NiPt3In2 (C2/m) was studied in ML-r2SCAN meta-GGA, where its real permittivity ε′ at 633 nm equals -6.2. Within ML-r2SCAN meta-GGA, Zn2Ir3 (R-3m, No. 166) is found to have a real permittivity ε′ at 633 nm of -6.3. Within ML-r²SCAN+rVV10, ZnAu2AsSe4 (I-4, No. 82) is found to have a real permittivity ε′ at 633 nm of 9.1. AlZr2Si (P2_1/m, No. 11) was studied in ML-r2SCAN meta-GGA, where its real permittivity ε′ at 633 nm equals 5.1.